Estimates from a network trained on simulations for possibly hypothetical materials

film of protactinium(101) [I4/mmm] on Ag2BaSnS4(100) [I222] by ML-r2SCAN+rVV10 (remark: this method failed a lab check) -> work of separation W_sep 2.29 J/m²
film of indium(001) [I4/mmm] on ScAlN2(110) [Pmc2_1] [wurtzite (10-10)] by ML-r2SCAN+rVV10 (remark: this method failed a lab check) -> work of separation W_sep 1.18 J/m²
film of lanthanum(111) [Fm-3m] on aluminum arsenide (111)A [F-43m], lattice match 3 by ML-r2SCAN+rVV10 (remark: this method failed a lab check) -> work of separation W_sep 2.23 J/m²
film of antimony telluride (0001) [R-3m] on InGaAs2(100) [P-4m2] [zincblende (110)] by ML-r2SCAN+rVV10 (remark: this method failed a lab check) -> work of separation W_sep 0.30 J/m²
F-43m CdS(110) on P-1 Ca2V2O7(101) by ML-r2SCAN+rVV10 (remark: this method failed a lab check) -> work of separation W_sep 0.59 J/m²
film of yttrium monosilicide (001) [Cmcm] on copper(100) [Fm-3m], lattice match 4 by ML-r2SCAN+rVV10 (remark: this method failed a lab check) -> work of separation W_sep 2.44 J/m²
F-43m ZnS(110) on Pnnm FeP2(101) by ML-r2SCAN+rVV10 (remark: this method failed a lab check) -> work of separation W_sep 0.92 J/m²
film of nickel fluoride (100) [P4_2/mnm] on barium hydride chloride (001) [P4/nmm] by ML-r2SCAN+rVV10 (remark: this method failed a lab check) -> work of separation W_sep 0.51 J/m²
film of SrNiF6(10-10) [R-3m] on Cu2CdSnTe4(001) [I-42m] by ML-r2SCAN+rVV10 (remark: this method failed a lab check) -> work of separation W_sep 0.79 J/m²
P6322 Ni3N(11-21) on Fm-3m VH2(111) by ML-r2SCAN+rVV10 (remark: this method failed a lab check) -> work of separation W_sep 3.08 J/m²
film of magnesium niobate (110) [Pbcn] on gold(111) [Fm-3m] by ML-r2SCAN+rVV10 (remark: this method failed a lab check) -> work of separation W_sep 0.74 J/m²
film of Hf3Al3C5(0001) [P6_3/mmc] on gallium arsenide (111)A [F-43m], lattice match 2 by ML-r2SCAN+rVV10 (remark: this method failed a lab check) -> work of separation W_sep 1.98 J/m²
film of silica(001) [P4_12_12] on lanthanum dihydride (110) [Fm-3m] by ML-r2SCAN+rVV10 (remark: this method failed a lab check) -> work of separation W_sep 2.43 J/m²
film of hafnium(0001) [P6_3/mmc] on InGaSb2(001) [P-4m2] [zincblende (100)] by ML-r2SCAN+rVV10 (remark: this method failed a lab check) -> work of separation W_sep 2.40 J/m²
film of Nb2B3(010) [Cmcm] on Hf5Ge3(10-10) [P6_3/mcm] by ML-r2SCAN+rVV10 (remark: this method failed a lab check) -> work of separation W_sep 4.28 J/m²
film of Ag2BaSnSe4(001) [I222] on MgAl2C2(0001) [P-3m1], lattice match 2 by ML-r2SCAN+rVV10 (remark: this method failed a lab check) -> work of separation W_sep 0.50 J/m²
film of hafnium disulfide (0001) [P-3m1] on zinc fluoride (110) [P4_2/mnm] by ML-r2SCAN+rVV10 (remark: this method failed a lab check) -> work of separation W_sep 0.24 J/m²
film of Ba3SnO(100) [Pm-3m] on ditantalum boride (001) [I4/mcm] by ML-r2SCAN+rVV10 (remark: this method failed a lab check) -> work of separation W_sep 2.18 J/m²
film of MgMoN2(10-12) [P6_3/mmc] on germanium telluride (100) [Fm-3m] by ML-r2SCAN+rVV10 (remark: this method failed a lab check) -> work of separation W_sep 1.31 J/m²
film of terbium nitride (100) [Fm-3m] on SrPd5(10-10) [P6/mmm] by ML-r2SCAN+rVV10 (remark: this method failed a lab check) -> work of separation W_sep 2.11 J/m²
film of nickel fluoride (110) [P4_2/mnm] on copper gallium diselenide (110) [I-42d] by ML-r2SCAN+rVV10 (remark: this method failed a lab check) -> work of separation W_sep 0.66 J/m²
I-42m Zr3GeO8(101) on Pnma YAlO3(110), fit 3 by ML-r2SCAN+rVV10 (remark: this method failed a lab check) -> work of separation W_sep 2.59 J/m²
Fm-3m Au(111) on Aem2 Bi2TeO5(100) by ML-r2SCAN+rVV10 (remark: this method failed a lab check) -> work of separation W_sep 0.57 J/m²
film of barium hexafluoronickelate(IV) (11-20) [R-3m] on gallium(II) sulfide (0001) [P6_3/mmc] by ML-r2SCAN+rVV10 (remark: this method failed a lab check) -> work of separation W_sep 0.27 J/m²